Surrogate-model predictions

We ran surrogate r2SCAN+rVV10 on orthorhombic AuSn4 (010)/hexagonal YB2 (10-11) and found that its W_sep is 1.86 J m-2.

We ran surrogate r2SCAN+rVV10 on orthorhombic Ti6Ge5 (011)/tetragonal Pr2O2Te (103) (remark: this method failed a lab check: work of separation) and found that its W_sep is 1.42 J m-2.